compound	symmetry	functional	result
NH4V3O8	P21/m	ML-HSE06, on the structure from r²SCAN	optical dielectric constant ε$_∞$ calculated with HSE06 4.0
CdAl$_2$Te$_4$ (cadmium aluminum telluride)	I-4	ML-DFT (r2SCAN)	ion-clamped dielectric constant 7.1
BaNaTiNbO$_6$	F-43m	ML-hybrid DFT (HSE06)	ion-clamped dielectric constant 5.2
SrGa$_2$O$_4$ (strontium gallate)	I-42d	ML-DFT (r2SCAN)	r2SCAN high-frequency relative permittivity 3.2
C$_{28}$H$_{28}$CoN$_2$O$_6$	P-1	ML-DFT (r2SCAN)	r2SCAN high-frequency relative permittivity 3.1
CsNb$_3$O$_7$ (cesium niobium oxide)	Pnma	ML-DFT (r2SCAN)	ion-clamped dielectric constant 5.4
Na$_3$Ta(O$_2$)$_4$	I-42m	ML-DFT (r2SCAN)	ion-clamped dielectric constant 2.8
Ca$_2$AcCuS$_4$ (calcium actinium copper sulfide)	Cmcm	ML-hybrid DFT (HSE06)	ion-clamped dielectric constant 5.3
YPO$_4$ (yttrium phosphate)	P-4m2	ML-DFT (r2SCAN)	r2SCAN high-frequency relative permittivity 3.1
Mg$_6$GeO$_8$	Fm-3m	ML-DFT-PBEsol	ion-clamped dielectric constant 3.1
CaCrTeO$_6$	P-31c	ML-r²SCAN and HSE06	ion-clamped dielectric constant 3.8
C$_{14}$H$_8$N$_2$	C2/c	ML-DFT (r2SCAN)	ion-clamped dielectric constant 3.3
K$_4$Ge$_2$O[B$_4$O$_8$(OH)]$_2$	C2/c	ML-DFT (r2SCAN)	ion-clamped dielectric constant 2.4
TlNdTe$_2$ (thallium neodymium telluride)	R-3m	ML-DFT (r2SCAN)	r2SCAN high-frequency relative permittivity 9
Y$_4$Be$_5$Sb$_6$S$_{30}$	P-3m1	ML-DFT (r2SCAN)	r2SCAN high-frequency relative permittivity 6.6
C8H14CdO12	P-1	ML-hybrid DFT (HSE06)	ion-clamped dielectric constant 2.6
Bi$_2$Se$_2$S	R-3m	ML-r²SCAN and r²SCAN+rVV10	ion-clamped dielectric constant 15
HgCdAsCl	Pmma	ML-hybrid DFT (HSE06)	ion-clamped dielectric constant 5.6
Li2ScGaS4	I-42m	ML-hybrid DFT (HSE06)	ion-clamped dielectric constant 4.4
Ba$_3$Lu$_2$MoO$_9$ (barium lutetium molybdenum oxide)	P-3m1	ML-PBEsol+U, on the structure from r²SCAN+U	ion-clamped dielectric constant 5.1
CuAuAl$_2$Te$_4$ (copper gold aluminum telluride)	I-42m	ML-DFT (r2SCAN)	r2SCAN high-frequency relative permittivity 10
C$_8$H$_7$EuO$_9$S	P-1	ML-r²SCAN and r²SCAN+rVV10	ion-clamped dielectric constant 3.3
Ag$_3$InGa$_2$Se$_6$ (silver indium gallium selenide)	I-4	ML-r²SCAN and r²SCAN+rVV10	ion-clamped dielectric constant 7.9
AlNO$_4$	Cc	ML-DFT (r2SCAN)	r2SCAN high-frequency relative permittivity 2.2